Estimated by a model fitted to DFT

Crystal  Functional  Remark  Work of separation [J/m²]
orthorhombic Sr3As4(110)/cubic LiBr(100) stack  surrogate r2SCAN+rVV10  -  0.41
P-62m Pd2Si(0001) on Pmmn Cu3Sn(100)  surrogate r2SCAN+rVV10  -  2.54
film of CuPd(110) on Ta3N5(011)  surrogate r2SCAN+rVV10  this method failed its lab check  1.76
film of In(101) on LiTaO3(11−20)  surrogate r2SCAN+rVV10  this method failed a lab check: a work of adhesion's change between two substrates  0.58
Al(001) on PbF2(110) (fluorite structure)  surrogate r2SCAN+rVV10  this method failed a lab check: a work of adhesion's change between two substrates  0.84
cubic TaN(100)/rhombohedral Ni3Se2(01-12) stack  surrogate r2SCAN+rVV10  -  1
hexagonal Co(10-10)/hexagonal Hf(10-11) stack  surrogate r2SCAN+rVV10  -  4.43
cubic LuPd(100)/orthorhombic BaTiO3(010) stack  surrogate r2SCAN+rVV10  this method failed a lab check: work of separation  2.69